Rough figures, taken from calculations and perturbed at random.

The value we adopt for the approximate HSE06 migration barrier within the (0 0 1) plane of Y migration by the vacancy mechanism in GaN (P63mc, wurtzite, on Ga's site, paired with a vacancy of Ga, charge -3) is about 2.30 eV.
For the interface of Si0.5Ge0.5 on Si(001) (remark: the alloy is an ordered stand-in), the valence band lineup (Si0.5Ge0.5 measured from Si) at the approximate r2SCAN level of theory is about 0.5 eV.
For the orthorhombic Ag2SeO4(011)/tetragonal LaOF(100) heterojunction, the conduction band lineup (film measured from the substrate) expected from approximate r²SCAN+rVV10 with HSE06 band edges is about -2.80 eV.
Within the approximate r2SCAN approximation, the 3D migration barrier for Co diffusing interstitially in zinc sulphide (F-43m, zinc-blende, singly positive, unpaired electrons: 2) takes the value 0.46 eV.
